Estimated by a model fitted to DFT

monoclinic HfO2, N on O's site next to Sc on Hf's site by estimated HSE06 => binding energy (positive if they attract) (N_O(+5) + Sc_Hf(0) → N_O–Sc_Hf(+5)) 1.49 eV
zinc-blende SiGe, C in place of one Si atom paired with Ca at a Si site, an ordered alloy by ML-predicted HSE06 => binding energy (positive if they attract) (between neutral defects) 0.6 eV
zircon (ZrSiO4), Al on Si's site next to Nb on Si's site by ML-estimated HSE06 => charge-conserving binding energy for Al_Si(-1) + Nb_Si(-1) → Al_Si–Nb_Si(-2) -0.17 eV
InGaZnO4 in P2/m, As on In's site next to Sn on In's site, an ordered alloy by estimated HSE06 => energy released by the reaction As_In(0) + Sn_In(+1) → As_In–Sn_In(+1) 0.04 eV
hexagonal GeO2, one Ti atom in place of a host Ge atom directly beside Se substituting for O by surrogate HSE06 => fixed-charge binding energy (q = +1) 0.3 eV
wurtzite AlN, complex of a Ge atom occupying an Al site and Sn on the Al site by ML-HSE06 => binding energy evaluated at mid-gap -0.55 eV
diamond cubic Si in Fd-3m, complex of As on the Si sublattice and an extra Li atom between lattice sites at nearest-neighbour separation by ML-HSE06 => binding energy of the complex formed via As_Si(+1) + Li_i(+1) + 2 e⁻ → As_Si–Li_i(0) 0.04 eV
wurtzite GaN in P63mc, nearest-neighbour pair of the Y_Ga substitutional defect and Sn substituting for Ga by estimated HSE06 => defect-pair binding energy for Sn_Ga(+1) + Y_Ga(0) → Sn_Ga–Y_Ga(+1) -0.03 eV
α-quartz SiO2 in P3221, barium replacing a silicon atom paired with copper replacing a silicon atom by surrogate HSE06 => binding energy (positive if they attract) (between neutral defects) 3.07 eV
4H-SiC, Ga_C-Fe_i complex by estimated HSE06 => Fermi-level-dependent binding energy at mid-gap 0.95 eV
beta-Ga2O3, Mo_Ga-F_i complex by ML-HSE06 => complex binding energy for total charge 0 0.76 eV
beta-Si3N4, La occupying one Si site paired with substitutional Mg on the Si site at nearest-neighbour distance by ML-estimated HSE06 => pair binding energy for a Fermi level at mid-gap -1.05 eV